Formula & Space group & Case & Functional & Remark & Result \\
\hline
ZnSeTe (Te content 75%)/GaSb interface on InP(001) & - & - & ML-HSE06 with spin–orbit coupling & this method failed a lab check & CBO (GaSb relative to ZnSe$_{0.25}$Te$_{0.75}$) -0.19 eV \\
Ti (0001) deposited on ZrO$_2$ (100) (polar orthorhombic hafnia type) & - & - & ML-r²SCAN+rVV10 with HSE06 band edges & - & E$_c$ − E$_F$ at the interface 1.04 eV \\
I-4 ZnAl2Te4(100) on Fd-3m Ge(100) & - & - & ML-r²SCAN+rVV10 & this method failed a lab check & ideal work of separation 0.80 J/m^2 \\
HgSrK$_4$Cl$_4$F$_4$ & Pm & - & ML-r2SCAN & - & hole mass 5.4 m_e \\
monoclinic TiO (20$\bar{1}$) on a cubic SrO (100) substrate & - & - & ML-r²SCAN+rVV10 & this method failed a lab check & ideal work of separation 1.06 J/m^2 \\
bilayer Ta2Pd3S5 & - & - & ML-r²SCAN+rVV10 & this method failed a lab check & W$_{sep}$ 0.381 J/m^2 \\
Rh (111)/monolayer HfS$_2$ contact & - & - & ML-r²SCAN+rVV10 with HSE06 band edges & this method failed a lab check & E$_c$ − E$_F$ at the interface 0.55 eV \\
amorphous B$_{13}$Cr$_4$Fe$_{80}$Si$_3$ & - & - & ML-r2SCAN & a learned potential made the glass & formation energy 0.08 eV/atom \\
MnNa$_4$Cl$_6$ & Im$\bar{3}$m & - & ML-r²SCAN+U+rVV10 & - & bulk elastic modulus 28.4 GPa \\
GaTi$_4$C$_2$Te & Cmmm & - & ML-r2SCAN & - & formation energy -0.80 eV/atom \\
ZnCo$_3$Se$_4$ & Pnnm & - & ML-r²SCAN+U and PBEsol+U & - & static dielectric constant ε$_0$ 13.3 \\
Sc8P3OSe4 & R-3m & - & ML-r2SCAN & - & bulk elastic modulus 98 GPa \\
BeMgCa$_4$ & P4/mmm & - & ML-r2SCAN & - & shear elastic modulus 13.9 GPa \\
rhombohedral PdCoO$_2$ (01$\bar{1}$2) on a cubic CdTe (111)B substrate & - & - & ML-r²SCAN+rVV10 & this method failed a lab check & ideal work of separation 0.86 J/m^2 \\
BeMg$_4$O$_5$ & C2/m & (31$\bar{2}$) slab & ML-r²SCAN+rVV10 & - & E$_{vac}$ − E$_{VBM}$ 5.35 eV \\
Fe$_2$MgCu$_3$O$_8$ & C2/m & (100) slab & an ML model of the study of adsorption in HSE06+D4 (starting from r²SCAN's structures) & - & CO adsorption energy (HSE06+D4) -0.79 eV \\